# Approximate values from a learned model for known or invented materials (not simulated directly)

We ran ML-r2SCAN meta-GGA on Bi2CrPu3O12 (space group C2/m) and found that its effective mass of electrons is 5.8 mₑ.